Estimates for ideal, clean interfaces

{"formula": "Pm-3m NdZn(100) on I4/mcm Hf2Si(101)", "xc": "surrogate r2SCAN+rVV10", "interface separation energy [J/m^2]": 2.9}